Machine-learning estimates, not calculations

formula	space group	case	theory	remark	transition level above valence band (-3/-4) [eV]
HfO₂	Pca2₁	(Nb_Hf + Ca_Hf) complex	ML-HSE06 hybrid DFT	shallow levels aren't counted	5.86